| Crystal | Space group | Functional | low-frequency dielectric constant |
|---|---|---|---|
| KF·2H$_2$O | Pmc2$_1$ | ML-r2SCAN and r2SCAN+rVV10 | 4.97 |
| cubic pyrochlore calcium pyrotantalate | - | ML-HSE06 | 60.2 |
| AuCl$_{13}$Rb$_6$Y$_2$ | Pmn2$_1$ | ML-r²SCAN | 6.8 |
| Bi$_2$LiTe$_3$Tl | Cm | ML-HSE06 | 67 |
| Co$_2$Hf$_3$O$_{15}$Zn$_6$ | P2$_1$ | ML-r2SCAN+U, with HSE06's ε∞ | 16.0 |
| AgAl$_3$As$_2$Te$_2$ | P-4m2 | ML-r2SCANh | 9.4 |
| NiO$_4$SnZn | Imma | ML-r2SCAN+U and PBEsol+U | 10.0 |
| CdCrO$_4$ (cadmium chromate) | Pmn2$_1$ | ML-r2SCAN+U | 8.9 |
| KLi$_3$S$_8$ScTb$_3$ | P-3 | ML-r2SCAN and r2SCAN+rVV10 | 12.5 |
| NbO$_4$V | P2$_1$/c | ML-r2SCAN+U+rVV10, with HSE06's ε∞ | 61.3 |
| O$_8$Te$_3$Zn$_2$ | Ia-3d | ML-r2SCAN+U and HSE06 | 18.0 |
| BeGeLi$_2$S$_4$ | C222$_1$ | ML-r2SCAN and HSE06 | 7.2 |